Output of a DFT surrogate for materials that may not exist (not calculations):

We ran ML-DFT (r2SCAN) on LiAl7Sn6Hg2Se19 (P-1) and found that its clamped-ion permittivity ε∞ computed with the r2SCAN functional is 7.67.
We ran ML-hybrid DFT (HSE06) on C17H13NO5 (P-1) and found that its high-frequency relative permittivity is 3.04.
We ran ML-HSE06, on the structure from rev-vdW-DF2 on HPbIBr3 (P-1) and found that its ε∞ (HSE06) is 4.39.
When Fr2TlVO4 (Im-3) is calculated with ML-DFT (r2SCAN), the clamped-ion permittivity ε∞ computed with the r2SCAN functional is 3.60.
We ran ML-hybrid DFT (HSE06) on Ge2SiSe4 (P2_1/c) and found that its high-frequency relative permittivity is 7.59.
When NaBi2O3F (P2_1/m) is calculated with ML-hybrid DFT (HSE06), the high-frequency relative permittivity is 4.27.
When Al2Zn2SbAsS2 (Pm) is calculated with ML-r²SCANh, the high-frequency relative permittivity is 7.00.
We ran ML-hybrid DFT (HSE06) on Cs3TaTe4 (P-43m) and found that its high-frequency relative permittivity is 3.87.